1. YZrSc$_2$ in Amm2: ML-DFT (r2SCAN) ε′(633 nm) -1.1
2. SmNiP$_2$ in Cmcm: ML-DFT (r2SCAN) ε′(633 nm) 2.2
3. In$_2$Ga$_3$Cu$_{12}$Sn$_5$ in Pmm2: ML-DFT (r2SCAN) ε′(633 nm) -20.8
4. BaPd$_6$Sn$_2$ in P4/mmm: ML-DFT (r2SCAN) ε′(633 nm) -5.7
5. Er$_6$MgZnPt$_6$ in I4$_1$/a: ML-DFT (r2SCAN) ε′(633 nm) -5.6
6. FeNi$_3$ in I4/mmm: ML-DFT (r2SCAN) ε′(633 nm) -9.3
7. Fe2CoIr in Cm: ML-DFT (r2SCAN) ε′(633 nm) -1.5
8. CaRh in P4/mmm: ML-DFT (r2SCAN) ε′(633 nm) -6.7